# Surrogate-model predictions for real and hypothetical materials

## (110) HfNbSi2P2 surface (P4mm)
ML-RPBE results
OH adsorption energy (RPBE): -1.15 eV

## (120) Y6Al8ZnAu surface (Pmn2_1)
ML-RPBE results
OOH adsorption energy (RPBE): 1.58 eV

## Rh2InH2 (I4/mmm), (110) surface
an ML model of the study of adsorption in HSE06+D4 (starting from r2SCAN's structures) results
E_ads of OH (HSE06+D4): 0.02 eV

## BaSm2O4 (Fd-3m), (311) surface
an ML model of the study of adsorption in HSE06+D4 (starting from r2SCAN's structures) results
N adsorption energy (HSE06+D4): 0.97 eV

## (001) MgGe2PdPt2 surface (P-4m2)
ML-r²SCAN results
DFT-r2SCAN adsorption energy of atomic carbon: 3.89 eV

## (0001) Pd2InSe3 surface (P-3m1)
an ML model of the study of adsorption in HSE06+D4 (starting from r2SCAN+rVV10's structures) results
H adsorption energy (HSE06+D4): 0.17 eV

## (211) FeAsO3 surface (Pm-3m)
ML-RPBE results
Ead of H using RPBE: -0.23 eV

## (10-11) SmMn6Sn6 surface (P6/mmm)
an ML model of the study of adsorption in HSE06+D4 (starting from r2SCAN's structures) results
H adsorption energy (HSE06+D4): -0.57 eV

## Ta2O (P-31m), (10-11) surface
an ML model of the study of adsorption in HSE06 (starting from r2SCAN's structures) results
HSE06 adsorption energy of OH: -1.93 eV

## PrCoGe3 (Cmmm), (131) surface
an ML model of the study of adsorption in HSE06+D4 (starting from r2SCAN's structures) results
H adsorption energy (HSE06+D4): -0.54 eV

## Sn5Si4 (P41212), (110) surface
an ML model of the study of adsorption in HSE06+D4 (starting from r2SCAN's structures) results
F adsorption energy (HSE06+D4): -1.30 eV

## (10-10) LiCaP surface (P6_3/mmc)
ML-RPBE results
Ead of O using RPBE: -0.12 eV

## (010) Ba2FeCrO5 surface (Pmc2_1)
an ML model of the study of adsorption in HSE06+D4 (starting from r2SCAN's structures) results
H adsorption energy (HSE06+D4): -0.81 eV

## (10-11) Sc2Ge5 surface (R-3m)
an ML model of the study of adsorption in HSE06 (starting from r2SCAN's structures) results
E_ads(O) from HSE06: -0.71 eV

## Na3As (sodium arsenide) (P6_3/mmc), (20-23) slab
an ML model of the study of adsorption in HSE06 (starting from r2SCAN's structures) results
E_ads(S) from HSE06: -1.02 eV

## (130) BiGe4Te5 surface (Immm)
an ML model of the study of adsorption in HSE06 (starting from r2SCAN+rVV10's structures) results
E_ads(H) from HSE06: 0.20 eV